LaMg (100) on calcium scandate (001) by ML-r2SCAN+rVV10 (remark: this method failed a lab check) → work per unit area to separate the interface into two free surfaces 1.3 J/m2
a-Zn0.8B0.2O1.1/AlGaAs2 interface by ML-r2SCAN with hybrid band edges (remark: a learned potential made the glass; this method failed a lab check) → electron barrier height -0.6 eV